Estimates for ideal, clean interfaces

Crystal; Method; Remark; Result
Mo(110) on Sn-ended Zr2SnC(0001) (211 MAX structure); surrogate r2SCAN+rVV10; this method has passed no lab check, and failed one on pairs that react; interfacial cleavage energy 3.62 J/m^2
cubic Ta(110) on a cubic C(111) substrate; surrogate r2SCAN+rVV10; this method failed a lab check: work of separation; work of separation (WoS) 6.13 J/m^2
cubic MgCu2(100) on a tetragonal Ba2HfS4(001) substrate; surrogate r2SCAN+rVV10; this method failed a lab check: work of separation; work of separation (WoS) 1.34 J/m^2
hexagonal YGa2(10-11) on a rhombohedral CaPtF6(01-12) substrate; surrogate r2SCAN+rVV10; this method failed a lab check: work of separation; work of separation (WoS) 3.35 J/m^2